Estimates for ideal, clean interfaces

film of orthorhombic BaAg$_2$ (011) on cubic GaAs (110) | ML-estimated r2SCAN+rVV10 (remark: this method failed a lab check: work of separation) | work of separation per unit area: 1.06 J m⁻²
Pmc21 AlGaN2(010) [wurtzite (10-10)] on Pnnm InS(101) | ML-estimated r2SCAN+rVV10 | work of separation per unit area: 1.52 J m⁻²
film of hexagonal Zn (0001) on cubic CdTe (100) | ML-estimated r2SCAN+rVV10 (remark: this method failed a lab check: work of separation) | work of separation per unit area: 0.57 J m⁻²
film of cubic KF (100) on tetragonal BiOF (001) | ML-estimated r2SCAN+rVV10 | work of separation per unit area: 0.52 J m⁻²
film of cubic TbHg (111) on cubic V (110) | ML-estimated r2SCAN+rVV10 | work of separation per unit area: 3.05 J m⁻²
film of cubic BaNbO$_3$ (100) on tetragonal BaS$_3$ (100) | ML-estimated r2SCAN+rVV10 (remark: this method failed a lab check: work of separation) | work of separation per unit area: 1.53 J m⁻²
Ce(111) on Na2O(110) (antifluorite structure) | ML-estimated r2SCAN+rVV10 (remark: this method failed a lab check: a work of adhesion's change between two substrates) | interface separation energy: 1.58 J m⁻²
film of cubic Cu$_3$VSe$_4$ (100) on rhombohedral LaAlO$_3$ (01$\bar{1}$2) | ML-estimated r2SCAN+rVV10 | work of separation per unit area: 1.04 J m⁻²
film of trigonal PtSe$_2$ (0001) on orthorhombic BaH$_2$ (100) | ML-estimated r2SCAN+rVV10 (remark: this method failed a lab check: work of separation) | work of separation per unit area: 0.53 J m⁻²
film of cubic Al (110) on orthorhombic BaPbO$_3$ (100) | ML-estimated r2SCAN+rVV10 (remark: this method failed a lab check: work of separation) | work of separation per unit area: 4.13 J m⁻²
film of hexagonal Tc (10$\bar{1}$0) on tetragonal AlInP$_2$ (112) [zincblende (110)] | ML-estimated r2SCAN+rVV10 (remark: this method failed a lab check: work of separation) | work of separation per unit area: 2.61 J m⁻²
film of rhombohedral RbLuS$_2$ (0001) on tetragonal CaGeN$_2$ (110) | ML-estimated r2SCAN+rVV10 | work of separation per unit area: 0.23 J m⁻²
film of cubic Ir$_2$P (111) on tetragonal TaP (001) | ML-estimated r2SCAN+rVV10 | work of separation per unit area: 5.06 J m⁻²
film of trigonal Ni$_2$In$_3$ (10$\bar{1}$0) on hexagonal YSi$_2$ (11$\bar{2}$0) | ML-estimated r2SCAN+rVV10 | work of separation per unit area: 2.06 J m⁻²
film of trigonal PtSe$_2$ (0001) on hexagonal AlN (10$\bar{1}$0) | ML-estimated r2SCAN+rVV10 (remark: this method failed a lab check: work of separation) | work of separation per unit area: 0.61 J m⁻²
film of hexagonal Pd$_2$Si (10$\bar{1}$0) on trigonal BiPO$_4$ (10$\bar{1}$0) | ML-estimated r2SCAN+rVV10 (remark: this method failed a lab check: work of separation) | work of separation per unit area: 1.07 J m⁻²